Surrogate-model predictions

ScPd₃(110) (Pm-3m)/Ti₆Ge₅(011) (Ibam) junction by ML-r2SCAN+rVV10 => work of separation 3.75 J/m²